Estimates from a network trained on simulations for possibly hypothetical materials:

When the (001) surface of Zr3CsBi5 (Pm) is calculated with an ML model of the study of adsorption in HSE06 (starting from r2SCAN's structures), the HSE06-calculated sulfur adsorption energy ΔE_S is -0.8 eV.
We ran ML-PBEsol on the (111) surface of CuGaCa2 (P4/mmm) and found that its WF is 3.0 eV.
We ran ML-r2SCAN+rVV10 on the Co(0001)–VN(001) (rock salt type) interface (remark: this method failed a lab check) and found that its ideal work of separation is 2.4 J/m2.
We ran ML-r2SCAN+U on AlFeY₂Se₆ (P2₁/c) (300 K) and found that its κ_lat without phonon-isotope scattering is 1.4 W/m·K.
We ran an ML model of a dielectric-dependent hybrid + SOC on the junction between LaScₓY₁₋ₓO₃ (x = 0.75) and KTaO₃, strained to SrHf₀.₅Ti₀.₅O₃ (001) (remark: this method failed a lab check) and found that its conduction band offset of KTaO₃ with respect to LaSc₀.₇₅Y₀.₂₅O₃ is -2.7 eV.
We ran ML-r2SCAN+rVV10 on WO₃-Nb₂O₅ glass (molar ratio 83:17) (remark: a learned potential made the glass) and found that its ΔEf is -2.3 eV/atom.
When ScMgN (001) (P4/nmm) is calculated with ML-r2SCAN, the WF is 3.4 eV.
When Ca₇₁H₁₂Si₁₀C₇ glass (mass density 2.384 g cm⁻³) is calculated with ML-r2SCAN+rVV10 (remark: a learned potential made the glass), the ΔEf is -0.1 eV/atom.
We ran ML-HSE06 on Pb8ZrTi7O32 (Fmm2) and found that its estimated band-gap energy is 2.4 eV.
We ran ML-r2SCAN+rVV10 with HSE06 band edges on Fm-3m HgF2(110) on Cmc21 Bi2GeO5(100) and found that its valence band offset of HgF₂ with respect to Bi₂GeO₅ is -1.0 eV.
When MnZnSe (110) (F4̄3m) is calculated with ML-r2SCAN, the surface energy γ is 0.4 J/m2.
We ran ML-r2SCAN+rVV10 on LiIn2GeAs (R3m) and found that its estimated band-gap energy is 0.0 eV.
When Bi₃Sn₃Nb₂ (112) (Pmmm) is calculated with ML-r2SCAN+rVV10, the WF is 4.2 eV.
We ran ML-r2SCAN on NbY₃Sr (P6₃/mmc) and found that its estimated band-gap energy is 0.0 eV.
We ran ML-r2SCAN+rVV10 on a Sr₃BiN(110)/orthorhombic Bi₂Se₃(100) stack (remark: this method failed a lab check) and found that its ideal work of separation is 0.7 J/m2.
We ran ML-r2SCAN+U on MnLuSiO₅ (C2/c) and found that its estimated band-gap energy is 1.9 eV.
When Zn₄AlPt₁₅ (11̄1) (P1) is calculated with ML-RPBE, the CO adsorption energy (RPBE) is -1.6 eV.
We ran ML-r2SCAN on the (010) surface of BeWO2 (Pnnm) and found that its VBM depth below vacuum is 3.9 eV.
We ran an ML model of a dielectric-dependent hybrid + SOC on LaAl0.5Y0.5O3/K0.5Ag0.5Ta0.25Sb0.75O3 on PbSnO3(001) (remark: this method failed a lab check) and found that its conduction band offset of K₀.₅Ag₀.₅Ta₀.₂₅Sb₀.₇₅O₃ with respect to LaAl₀.₅Y₀.₅O₃ is -4.0 eV.
We ran ML-r2SCAN+rVV10 on a CuGaSe₂(101)/CoAsS(120) stack (remark: this method failed a lab check) and found that its ideal work of separation is 0.8 J/m2.
We ran ML-r2SCAN+rVV10 on amorphous Si48B39La13 oxynitride with 30% N (remark: a learned potential made the glass) and found that its elastic modulus (E) is 82 GPa.
We ran ML-r2SCAN on AlY₂LiO (102) (P4/mmm) and found that its surface energy γ is 1.3 J/m2.
We ran ML-r2SCAN+rVV10 on a CsAuCl₃(112)/NbIr₃(110) stack (remark: this method failed a lab check) and found that its ideal work of separation is 2.3 J/m2.
When the Nb(110)–C(0001) (graphite structure) interface is calculated with ML-r2SCAN+rVV10 (remark: this method failed a lab check), the ideal work of separation is 1.4 J/m2.
When ordered Hf₀.₁₂₅Ti₀.₈₇₅O₂ (Pa3̄) is calculated with ML-r2SCAN, the elastic shear modulus is 89 GPa.
We ran ML-r2SCAN on Pt₃RuSr₂O₁₀ (Pbca) and found that its E_form is -1.4 eV/atom.
When the (110) surface of Y4ZrGe2Te15 (P42/mnm) is calculated with ML-r2SCAN, the WF is 4.9 eV.
We ran ML-r2SCAN on ZnO-WO₃-ZrO₂ glass (molar ratio 56:32:12) (remark: a learned potential made the glass) and found that its static k value is 14.
When a Li₂Te(111)/Ru(0001) stack is calculated with ML-r2SCAN+rVV10 (remark: this method failed a lab check), the ideal work of separation is 1.4 J/m2.
When SnO₂-GeO₂ glass (molar ratio 66:34) is calculated with ML-r2SCAN (remark: a learned potential made the glass), the static k value is 13.
We ran ML-r2SCAN+D3 on Sb₃₁Te₂₈Ge₁₆As₁₅Se₁₀ glass (remark: a learned potential made the glass) and found that its formation energy E_f is 0.0 eV/atom.
We ran ML-r2SCAN+rVV10 on S₅₇Sb₃₂Se₁₁ glass (remark: a learned potential made the glass) and found that its elastic modulus (E) is 20 GPa.